Calculated results with some random noise added

theta-Al2O3 (No. 12), magnesium-for-aluminum substitution adjacent to a nitrogen-for-oxygen substitution; approximate hybrid DFT (HSE06); (+1/+2) charge transition level above the VBM: 0.41 eV
low quartz (SiO2), germanium-for-silicon substitution adjacent to a sulfur-for-oxygen substitution; approximate hybrid DFT (HSE06); (0/+1) charge transition level above the VBM: 1.92 eV